Predictions of a model fitted to DFT for possibly hypothetical materials

When the (0 0 1) facet of TiRuRhPt [Pmmm] is calculated with ML-r²SCAN, the surface energy per unit area is 2.62 J/m².

When amorphous Al85La8Si5Mg2 oxide is calculated with ML-r²SCAN (remark: a learned potential made the glass), the predicted bandgap with tail states is 4.12 eV.

We ran ML-r²SCAN on a-SiO₂/a-HfO₂ (oxide layer: 75% Y + 25% Eu) (remark: a learned potential made the glass; this method failed a lab check; the HfO2 is largely crystalline) and found that its ΔVt is -0.406 V.

When single-layer SnS₂ in contact with Sc(0001) is calculated with ML-r2SCAN+rVV10, the unrelaxed work of adhesion is 8.99 J/m².

We ran ML-r²SCAN on the (1 1 1) facet of NbPd₇ [I4/mmm] and found that its surface energy per unit area is 1.85 J/m².

We ran ML-r2SCAN+rVV10 on a film of RbLuS₂(0001) on Ru(0001) (remark: this method failed a lab check) and found that its interface separation energy is 0.49 J/m².

When NbNiAuPt [Pmmm] is calculated with ML-r²SCAN, the elastic shear modulus is 78 GPa.

We ran ML-r2SCAN with HSE06's shift on Te-In-Sn glass (22 at.% In and 17 at.% Sn, balance Te) (remark: a learned potential made the glass; this method failed a lab check) and found that its predicted Tauc gap energy E_T is 0.49 eV.

When LiZn₂GaS₄ [I4̄2m] is calculated with ML-r²SCAN, the elastic shear modulus is 30.2 GPa.

We ran ML-r²SCAN on the (0 0 1) facet of Na₅Ir₈B₈ [I4/mmm] and found that its E_vac − E_F is 2.49 eV.

We ran ML-r²SCAN on the v_{O} (q = 0) defect in YbPu(BO₃)₂ [R3̄] (at the O-rich extreme) and found that its E_form is 6.14 eV.

We ran ML-r2SCAN+rVV10 with HSE06 band edges on the CaCO₃(101̄4)/In(101) interface and found that its Schottky barrier to the conduction band is 3.27 eV.

We ran ML-r²SCAN on indium silicon oxide glass (In₀.₆₇Si₀.₃₃O₁.₆₆₅) (remark: a learned potential made the glass) and found that its ε(0) is 11.7.

We ran ML-r2SCAN+rVV10 with HSE06 band edges on a KZnF₃(110)/CaO₂(001) heterostructure and found that its valence band offset (film relative to the substrate) is -2.60 eV.

We ran ML-r2SCAN with HSE06 band edges on the In_{Cd} defect in Cd₃SiO₅ [P4/nmm] (growth conditions giving the lowest defect formation energy) (remark: further charges may be stable) and found that its formation energy (E_F = E_g/2) is -1.24 eV.

When the (1 0 0) facet of LuZr₃N₄ [I4/mcm] is calculated with an ML model of the study of adsorption in HSE06+D4 (starting from r2SCAN's structures), the H adsorption energy (HSE06+D4) is -0.53 eV.

When V on Al's site in AlN [P63mc] is calculated with ML-DD-RSH-CAM (remark: further charges may be stable), the acceptor level (0/-) above E_v is 4.83 eV.

When CsTlFe2Br8 [P-1] is calculated with ML-r2SCAN+U+rVV10, the formation enthalpy is -0.95 eV/atom.

When Si₂₀.₇Ta₁₁.₇O₆₁.₅N₆.₁ glass is calculated with ML-r²SCAN (remark: a learned potential made the glass), the predicted bandgap with tail states is 3.10 eV.

When La2CoIn8 [P4/mmm] is calculated with ML-r²SCAN, the electron-phonon resistivity at 300 K is 23.9 uOhm cm.

When the (1 0 1) facet of ErPO₄ [I4₁/amd] (from the bulk band edges) is calculated with ML-HSE06 (remark: 4f levels left out), the VBM depth below vacuum is 6.60 eV.

We ran ML-r²SCAN on Ti2PdP2Zn2 [R-3m] and found that its ħω_p is 2.93 eV.

When a neutral O vacancy in Al4V2O11 [P321] (O-rich) is calculated with ML-r²SCAN, the E_form is 4.57 eV.

We ran ML-r2SCAN+rVV10 on a film of HgI₂(001) on cubic HfO₂(111) (remark: this method failed a lab check) and found that its interface separation energy is 0.27 J/m².

When the Pr_{V} defect in Ta₂Mn₆V₃Te₁₄ [Ibam] (growth conditions giving the lowest defect formation energy) is calculated with ML-r2SCAN+rVV10 with HSE06 band edges (remark: further charges may be stable), the formation energy (E_F = E_g/2) is 1.42 eV.

When non-crystalline Co-P-Sc (25 at.% P and 7 at.% Sc, balance Co) is calculated with ML-r²SCAN (remark: a learned potential made the glass; the modulus is about 15% above a fully relaxed glass's), the elastic modulus is 164 GPa.

When Na₃LiTi₄O₁₀ [Cc] is calculated with ML-r²SCAN, the effective mass (holes) is 5.3 m_e.

We ran an ML model of the study of adsorption in HSE06+D4 (starting from r2SCAN's structures) on the (1 0 0) facet of pyrite-type CoTe₂ and found that its H adsorption energy (HSE06+D4) is 0.05 eV.

When the (0 1 0) facet of Y₃NS₂ [Immm] is calculated with ML-r²SCAN, the E_vac − E_F is 1.92 eV.

When Y2TiO3(O2)2 [P1] is calculated with ML-HSE06, the electronic part of the relative permittivity (ε_el) is 3.73.

When the (0 1 0) facet of Ba₂SnTe₂Se₂ [P2₁/m] (from the bulk band edges) is calculated with ML-HSE06, the VBM depth below vacuum is 5.55 eV.

When Pd7GaB2 [I4/mmm] is calculated with ML-r²SCAN, the elastic shear modulus is 58 GPa.